Pt(100)–Bi2Te3 monolayer interface; ML-r²SCAN+rVV10; unrelaxed work of adhesion 2.55 J/m²
VTe2–BiOCl monolayer interface; ML-r²SCAN+rVV10 with HSE06 band edges (remark: this method failed a lab check); electron barrier height 0.18 eV
Ta4Nb8In3Bi3C6 (Cm); ML-r2SCAN; predicted energy gap 0.00 eV
IrPd2AuAg4 (R-3m); ML-r2SCAN; ΔHf 0.07 eV/atom
YMnInCu2Ag6S7 (C2/m); ML-r2SCAN; electron effective mass m* 0.37 m_e
Nb6NiAs2 (P-62m); ML-r2SCAN; bare plasma frequency ωpl 2.84 eV
CsPbInCl6 (P312); ML-r²SCAN+rVV10; mh* 17.1 m_e
KSn2Cl6·5H2O (C2/c); ML-r²SCAN+rVV10; bulk modulus K 17.8 GPa
MgZn3S4 (I-42m); ML-HSEsol; predicted energy gap 3.61 eV
BSnPSe (R3m); ML-TASK; predicted energy gap 0.86 eV
Y2Sc4WN8 (C2/m), substitutional Sr impurity at the Y site (Sr_Y), in the growth limit that most favours this defect; ML-r²SCAN with HSE06 band edges (remark: further charges may be stable); ΔHf (EF = E_VBM + Eg/2) 1.65 eV
CoSi4H6Se2O4 (P1); ML-r²SCAN+U+rVV10 (remark: without LO-TO splitting); highest phonon wavenumber at q = 0 (without LO–TO splitting) 2832 cm-1
S0.66Ge0.22Ga0.12 glass; ML-r²SCAN with HSE06's shift (remark: a learned potential made the glass; this method failed a lab check); predicted optical band gap Eg from the Tauc plot 2.32 eV
hexagonal InGaO3(0001)/6H SiC(10-10); ML-r²SCAN+rVV10 with HSE06 band edges; ΔEv (InGaO3 relative to SiC) -2.40 eV
RbNiTc2O8 (P4/nmm); ML-r²SCAN+U; predicted energy gap 0.00 eV
LiLa3Ge3 (Cmcm), (130) surface; ML-r2SCAN; work function Φ 3.03 eV